compound	symmetry	method	lowest principal unscreened plasma frequency [eV]
Ca2AgAu4Ge3	P-4m2	ML-DFT-r2SCAN	4.35
HfTi4Al	P4/mmm	ML-DFT-r2SCAN	2.38
rhombohedral AgBa$_{2}$Ga$_{6}$Rh	R$\bar{3}$m	ML-DFT-r2SCAN	2.68
trigonal As$_{6}$Ge$_{2}$Li$_{5}$Pd$_{4}$	P$\bar{3}$m1	ML-DFT-r2SCAN	2.65
orthorhombic Ba$_{2}$Ir$_{3}$Mg$_{4}$Pt$_{21}$Si$_{6}$	Cmmm	ML-DFT-r2SCAN	2.10
hexagonal Au$_{2}$CoMg	P6$_{3}$/mmc	ML-DFT-r2SCAN	3.86
Ta2MoSi	C2/m	ML-DFT-r2SCAN	2.60
orthorhombic AsSb$_{2}$Y$_{3}$	Pnma	ML-DFT-r2SCAN	1.65